# A fitted model's guesses for possibly hypothetical materials

Compound  Symmetry  Case  Method  Result
Y2AlVO6  P21/c  -  ML-r2SCAN + spin-orbit coupling  band gap E_g including spin-orbit coupling (r2SCAN) 1.0 eV
Sc2CoAu8  P4/mmm, #123  -  ML-r2SCAN  lightness in the CIE L*a*b* color space 79
Y2ReB6  Pbam  -  ML-r2SCAN  daylight transmission at 10 nm thickness 31 %
barium monoxide (BaO)  Fm-3m, #225  (110) face  ML-r2SCAN  energy of occupied surface states above the valence band maximum 0.27 eV